Estimates, from a fitted model

For each compound: ML-estimated rigidity [GPa]; ML-estimated Debye temperature Θ_D [K]; ML-estimated bulk modulus [gigapascals]; ML-estimated heat of formation [eV/atom]
LiFe0.1Mn0.9PO4, 47.3 560 92 -2.5
Nd1 O3 Y1, 72 450 149 -3.8
F6 Mg1 Sn1, 30.5 360 17.0 -3.2
Rb3Dy2Cl9, 9.1 170 18.4 -2.5
Pd0.001C0.999, 541 2200 445 -0.04
Cr3 Nb5, 59 370 204 0.00
Cu2VO3(PO4), 36.6 420 72 -1.9
tetragonal Cr3 Te1 (I-4), 47.0 310 99 -0.06